RbK2Gd(PO4)2 [P-3m1] was studied in ML-r²SCAN and r²SCAN+rVV10, where its static relative permittivity equals 8.9.

Within ML-r²SCAN+rVV10, the (111) surface of RbCdInBi2 [P21/m] is found to have a specific surface energy of 0.38 J/m2.